Output of a DFT surrogate

With ML-r2SCAN+rVV10, we obtain for orthorhombic Ga1 Sr2 (001) (space group Pnma) a work function Φ of 2.6 eV. With ML-r2SCAN, we obtain for the (011) surface of TiPt2 (space group Immm) a work function Φ of 4.9 eV.